Values estimated by a neural network for possibly hypothetical materials (not calculations).

ML-DFT-HSE06 gives tetragonal ordered ZnTe0.25Se0.75 (space group I-42m, tetragonal) a predicted band gap of 2.24 eV. ML-DFT-HSE06 gives rhombohedral Ir2K2P14Sr (space group R-3, rhombohedral) a predicted band gap of 1.06 eV. ML-DFT-HSE06 predicts that BaCaB12O8N8 (space group C2) has a predicted band gap of 5.73 eV. ML-DD-RSH-CAM with spin-orbit coupling predicts that lanthanum zirconate pyrochlore has a predicted band gap of 6.79 eV. ML-DFT-HSE06 gives Ba2OSi (space group P21/m) a predicted band gap of 0.00 eV. ML-DFT-HSE06 predicts that triclinic C5H5NICl (pyridine iodine monochloride) (space group P-1, triclinic) has a predicted band gap of 3.18 eV. ML-DFT-HSE06 predicts that Cs3Rb4Na9Hf4O16 (space group Pc) has a predicted band gap of 4.29 eV. ML-DFT-HSE06 predicts that orthorhombic As2Hg2Zn (space group Ibam, orthorhombic) has a predicted band gap of 0.00 eV.